rhombohedral MoB2 (10-14) on top of trigonal MgCl2 (0001); ML-r2SCAN+rVV10 with HSE06 band edges (remark: this method failed a lab check); E_c − E_F at the interface 2.2 eV
ZnPt3O4 (zinc platinum oxide) (space group Cmmm), (110) facet; ML-r²SCAN; specific surface energy 1.3 J/m2
Cd0.8125Mg0.1875S0.75Se0.25/Hg0.1875Zn0.8125S0.375Se0.625 (substrate: InP(001)); ML-HSE06+SOC (remark: this method failed a lab check); conduction band offset of Hg0.1875Zn0.8125S0.375Se0.625 with respect to Cd0.8125Mg0.1875S0.75Se0.25 0.0 eV
BaBe2O3 (space group Cmc21), (010) surface; ML-r2SCAN+rVV10; ionization potential (IP) 4.6 eV
CuAu-type NbIr (110) on tetragonal BaHfN2 (001); ML-r2SCAN+rVV10 (remark: this method failed a lab check); ideal work of separation 1.7 J/m2
CaMnHf2Se6 (calcium manganese hafnium selenide) (space group R3); ML-r²SCAN; ε_inf 9
amorphous 59.6Ta2O5·17.3Al2O3·15.4Bi2O3·7.7TiO2; ML-r²SCAN (remark: a learned potential made the glass); static k value 18
Sb2Te3 (space group R-3m), substitutional I impurity at the Te site (ITe), growth conditions most conducive to defect formation; ML-r2SCAN+rVV10 with HSE06 band edges (remark: further charges may be stable); formation energy (E_F = E_g/2) 1.0 eV